Source of all values: a machine-learned model estimating the named method's output, not calculations or measurements. Some random noise has been added.

Our ML-r2SCAN estimate of the segregation energy per dopant atom for indium at a site normally held by Si at the interface between Er5Si3 and Si(111) (remark: an idealized interface) is -1.7 eV.
Checked the ML-r2SCAN best-site segregation energy (interface minus semiconductor interior) for magnesium on the Si sublattice at the Rh2Si/Si(111) interface (remark: an idealized interface) and got -4.0 eV.
Note that the ML-r2SCAN bulk-to-interface segregation energy for one aluminum atom in place of a host Si atom at the buried interface of Ti3Cu4-covered Si(001) (remark: an idealized interface) is about -1.2 eV.
Within ML-r2SCAN, the dopant segregation energy for cobalt at an interstitial site at the Si(111) face beneath a layer of Rh (fcc) (remark: an idealized interface) comes to -1.65 eV.
At the ML-r2SCAN level, the solute segregation energy (energy with the dopant at its preferred interface site less that with it in the semiconductor) for one molybdenum atom in an interstitial position at the interface of Ta5Sb4 on Ge(111) (remark: an idealized interface) is -2.5 eV.
For the best-site segregation energy (interface minus semiconductor interior) for substitutional sulfur on the Ge site at the junction of V3Pt and Ge(111) (remark: an idealized interface), the ML-r2SCAN value is -2.7 eV.
We report the ML-r2SCAN segregation energy (minimum dopant energy over interface sites minus its energy within the semiconductor) for arsenic at a site normally held by Ge at an interface site in the Sc3Si5 (AlB2 type with ordered vacancies)/Ge(001) stack (remark: an idealized interface) as -1.6 eV.
The ML-r2SCAN result for the interfacial segregation energy of tin substituting for Si at an interface site in the NiGe/Si(001) stack (remark: an idealized interface) is about -1.1 eV.
The ML-r2SCAN minimum segregation energy (interface minus semiconductor interior, at the most favourable site) for an extra fluorine atom between lattice sites at the plane of contact between amorphous HfTiO4 and Si(001) (remark: an idealized interface; a learned potential made the glass) is -1.0 eV.
For the oxygen interstitial at the plane of contact between LaSi and Ge(001) (remark: an idealized interface), the segregation energy (minimum dopant energy over interface sites minus its energy within the semiconductor) at the ML-r2SCAN level of theory is -3.3 eV.
Entry for an interstitial tantalum atom at the Si(110) face beneath a layer of NbB2 (remark: an idealized interface): ML-r2SCAN segregation energy per dopant atom = -2.3 eV.
ML-r2SCAN predicts the dopant segregation energy (best interface site relative to the semiconductor interior, negative if the interface is preferred) for substitutional aluminum on the Si site at the boundary between Si(110) and a film of NbH2 (relaxed from COD 9009022) (remark: an idealized interface) to be -1.5 eV.
In ML-r2SCAN, the dopant segregation energy associated with sulfur on the Si sublattice at the interface of SiGe(001) with an overlayer of amorphous Al0.9Mg0.1O1.45 (remark: an idealized interface; a learned potential made the glass) is -1.6 eV.
In ML-r2SCAN, the segregation energy (dopant energy at the best interface site minus that inside the semiconductor) associated with one boron atom in an interstitial position at the interface of Ta2B on Si(111) (remark: an idealized interface) is -4.4 eV.
The solute segregation energy (energy with the dopant at its preferred interface site less that with it in the semiconductor) that ML-r2SCAN assigns to the S_i defect in the interfacial region of Rh2Ge/SiGe(001) (remark: an idealized interface) is -2.75 eV.
Q: What is the ML-r2SCAN interface segregation energy for tin on the Si sublattice at the plane of contact between ZrW2 and Si(110) (remark: an idealized interface)? A: -0.75 eV.
If ML-r2SCAN is used for Zr5Ge3 on Ge(111) with an interstitial manganese atom at the interface (remark: an idealized interface), the resulting segregation energy (energy change on moving the dopant from inside the semiconductor to its most stable interface site) is -3.2 eV.
